Rough figures, taken from calculations and perturbed at random.

The VBM of WS2 relative to InSe obtained with approximate r2SCAN+rVV10 with HSE06 band edges for InSe on WS2 (remark: this method failed a lab check: barrier for holes) is 0.26 eV.
In the case of a BN/PtO2 van der Waals heterostructure (remark: this method failed a lab check: barrier for holes), the VBM of PtO2 relative to BN from approximate r2SCAN+rVV10 with HSE06 band edges is -1.56 eV.
With exchange and correlation described by approximate r2SCAN+rVV10 with HSE06 band edges, the VBM of SnSe2 relative to BiTeBr for a BiTeBr/SnSe2 van der Waals heterostructure (remark: this method failed a lab check: barrier for holes) is about 0.6 eV.
Applied to a LaOCl/CH van der Waals heterostructure (remark: this method failed a lab check: barrier for holes), approximate r2SCAN+rVV10 with HSE06 band edges gives the VBM of CH relative to LaOCl as about 3.01 eV.
For the VBM of PtSeTe relative to WSSe of a WSSe/PtSeTe van der Waals heterostructure (remark: this method failed a lab check: barrier for holes), approximate r2SCAN+rVV10 with HSE06 band edges yields 0.60 eV.
Based on approximate r2SCAN+rVV10 with HSE06 band edges, the VBM of GeBi2Te4 relative to HgI2 for a HgI2/GeBi2Te4 van der Waals heterostructure (remark: this method failed a lab check: barrier for holes) is estimated at about 1.4 eV.
The VBM of HfSe2 relative to PtTeS obtained with approximate r2SCAN+rVV10 with HSE06 band edges for PtTeS on HfSe2 (remark: this method failed a lab check: barrier for holes) is 0.82 eV.
Approximate r2SCAN+rVV10 with HSE06 band edges VBM of In2Se3-tet relative to WS2 for a WS2/In2Se3-tet van der Waals heterostructure (remark: this method failed a lab check: barrier for holes): about 0.68 eV.
Note that the approximate r2SCAN+rVV10 with HSE06 band edges VBM of BiI3 relative to SnS for a SnS/BiI3 van der Waals heterostructure (remark: this method failed a lab check: barrier for holes) is -1.7 eV.
Note on a PtTeSe/ZrSSe van der Waals heterostructure (remark: this method failed a lab check: barrier for holes): VBM of ZrSSe relative to PtTeSe with approximate r2SCAN+rVV10 with HSE06 band edges is about -0.3 eV.
